Al5RhZr in P4/mmm, tetragonal, (1 1 0) surface / ML-r2SCAN meta-GGA / surface formation energy: 1.7 J m⁻²
ScCuSiS4 in I-4, tetragonal / ML-r2SCAN meta-GGA / static dielectric constant κ: 9
Ru(0001)/FeSi-type RhSi(001) / ML-r2SCAN+rVV10 (remark: this method failed a lab check) / work of separation W_sep: 4.1 J m⁻²
CdZn8Ni12RbAs4 in Pmmm, orthorhombic / ML-r2SCAN meta-GGA / incompressibility: 77 GPa
amorphous Si34.57Mg3.07Zn0.77O38.8N22.79 / an ML model of a learned potential / mass density (ρ): 2.6 g cm⁻³
Ba3Fr2Se4 in Fmmm, orthorhombic / ML-HSE06 hybrid DFT / high-frequency dielectric constant ε∞: 4.2
Mn2Te3O8 in C2/m, (001) surface / an ML model of the study of adsorption in HSE06+D4 (starting from r2SCAN's structures) / E_ads of CO (HSE06+D4): -0.2 eV
CdS0.125Se0.5625Te0.3125/AlGaSb (50% Al) heterostructure, (001) orientation, at the in-plane lattice constant of In0.75Al0.25As / ML-HSE06 with spin–orbit coupling (remark: this method failed a lab check) / conduction band step from CdS0.125Se0.5625Te0.3125 to Al0.5Ga0.5Sb: 1.0 eV
PbHf0.25Sn0.75O3/LaScO3 on KNbO3(001) / an ML model of a dielectric-dependent hybrid with spin–orbit coupling (remark: this method failed a lab check) / conduction band step from PbHf0.25Sn0.75O3 to LaScO3: 2.4 eV
amorphous La19.6Bi15.7Hf3.9O60.8 / ML-r2SCAN with HSE06's shift (remark: a learned potential made the glass; this method failed a lab check) / estimated Eg (Tauc): 3.4 eV
Ir(001)/olivine-type BeAl2O4(101) / ML-r2SCAN+rVV10 with HSE06 band edges / n-type Schottky barrier height: 4.9 eV
CaZrO3/Sr0.5Pb0.5TiO3 heterostructure, (001) orientation, at the in-plane lattice constant of KTaO3 / an ML model of a dielectric-dependent hybrid with spin–orbit coupling (remark: this method failed a lab check) / conduction band step from CaZrO3 to Sr0.5Pb0.5TiO3: -2.1 eV
Tl6Ra2BaO12 in P-1, triclinic / ML-r2SCAN meta-GGA / r2SCAN high-frequency relative permittivity: 6.0
CuZn(110)/B-ended aluminium diboride-type MgB2(0001) / ML-r2SCAN+rVV10 (remark: this method failed a lab check) / work of separation W_sep: 3.7 J m⁻²
Ac2O3 in C2/c / ML-r2SCAN+rVV10 / E_f: -3.6 eV/atom
Al15Ga16Si2As31 in R3m, rhombohedral / ML-HSE06 hybrid DFT / estimated band gap: 1.0 eV
trimagnesium dinitride (Mg3N2) in Ia-3, cubic, C_N / ML-DD-RSH-CAM (remark: further charges may be stable) / transition level ε(+1/0) measured from the VBM: 1.3 eV
Sn4RhIr in P4/mmm, tetragonal / ML-r2SCAN meta-GGA / electron-phonon resistivity at 300 K: 15 μΩ cm
Ni(001)/delafossite-type PdCoO2(01−11) / ML-r2SCAN+rVV10 (remark: this method failed a lab check) / work of separation W_sep: 3.0 J m⁻²
amorphous Ta15Si5Se80 / ML-r2SCAN+rVV10 (remark: a learned potential made the glass) / mass density (ρ): 5.0 g cm⁻³
Co4Si7 in R-3m, rhombohedral, neutral V_Si, Si-rich / ML-r2SCAN meta-GGA / energy of formation: 1.8 eV
PbTiSe4 in C2/m, monoclinic / ML-r2SCAN meta-GGA / estimated band gap: 0.0 eV
amorphous GaGeSbSe (atomic ratio Ga:Ge:Sb:Se = 31:5:5:59) / ML-r2SCAN with HSE06's shift (remark: a learned potential made the glass; this method failed a lab check) / estimated Eg (Tauc): 1.6 eV
amorphous Hf53Si33P14 oxide / ML-r2SCAN+rVV10 (remark: a learned potential made the glass) / ΔE_form: -3.3 eV/atom